Calculated results with some random noise added

{"formula": "polar orthorhombic hafnia", "sg": "Pca2_1", "case": "complex formed by Ti substituting for Hf and Si substituting for Hf", "xc": "approximate HSE06", "binding energy (positive if they attract) (between neutral defects) [eV]": 0.34}
{"formula": "4H-SiC", "sg": "P63mc", "case": "Be on Si's site next to vanadium (V, which isn't a vacancy) on Si's site", "xc": "approximate HSE06", "binding energy (positive if they attract) (between neutral defects) [eV]": 0.95}
{"formula": "alpha-quartz silica", "sg": "P3_221", "case": "complex formed by Mg substituting for Si and Ga substituting for Si", "xc": "approximate HSE06", "remark": "Ga_Si–Mg_Si(-3) may not be converged", "binding energy (positive if they attract) (Ga_Si(-1) + Mg_Si(-2) → Ga_Si–Mg_Si(-3)) [eV]": -2.42}
{"formula": "monoclinic zirconium dioxide", "sg": "P2_1/c", "case": "complex formed by an O monovacancy and Sr substituting for Zr", "xc": "approximate HSE06", "remark": "the host may rearrange around Sr_Zr–v_O(+2); the host may rearrange around Sr_Zr(0)", "binding energy (positive if they attract) (Sr_Zr(0) + v_O(+2) → Sr_Zr–v_O(+2)) [eV]": 0.71}
{"formula": "β-gallium(III) oxide", "sg": "C2/m", "case": "complex formed by Zn substituting for Ga and Al substituting for Ga", "xc": "approximate HSE06", "binding energy (positive if they attract) (Al_Ga(0) + Zn_Ga(-1) → Al_Ga–Zn_Ga(-1)) [eV]": 0.34}
{"formula": "diamond cubic silicon", "sg": "Fd-3m", "case": "complex formed by a F interstitial defect and substitutional Te", "xc": "approximate HSE06", "binding energy (positive if they attract) (between neutral defects) [eV]": 1.78}
{"formula": "wurtzite gallium nitride", "sg": "P6_3mc", "case": "complex formed by a N interstitial and Si substituting for Ga", "xc": "approximate HSE06", "binding energy (positive if they attract) (Fermi level at mid-gap) [eV]": 0.47}
{"formula": "HZO", "sg": "Pc", "case": "complex formed by Y substituting for Zr and Mg substituting for Hf, ordered alloy phase", "xc": "approximate HSE06", "remark": "the host may rearrange around Mg_Hf(0)", "binding energy (positive if they attract) (Mg_Hf(0) + Y_Zr(-1) → Mg_Hf–Y_Zr(-1)) [eV]": 0.28}